Crystal	Symmetry	Functional	Result
intermetallic CrTc₂	#194	ML-r2SCAN meta-GGA	ρ(300 K) 67 μΩ cm
Si₁₈.₁Ta₈.₄Ti₃.₆Al₂.₃O₆₇.₇ glass	-	an ML model of a learned potential	density ρ 3.56 g/cm³